Surrogate-model predictions

Calculations on the fluorine–sodium complex (F(O)–Na(Hf)) in monoclinic hafnium dioxide (P2_1/c) with ML-hybrid DFT (HSE06) yield an E_b (F(O)[+1] + Na(Hf)[0] -> (F(O)-Na(Hf))[+1], positive means attraction) of 0.71 eV.
Calculations on the sodium–vacancy complex (Na(Si)–V(Si)) in 4H-carborundum with estimated hybrid DFT (HSE06) yield an E_b (Na(Si)[-1] + V(Si)[-1] -> (Na(Si)-V(Si))[-2], positive means attraction) of 1.15 eV.